{"compound": "ScCoSn", "space_group": "P-62m", "system": "(21-30) surface", "method": "ML-RPBE", "RPBE adsorption energy of O [eV]": -1.87}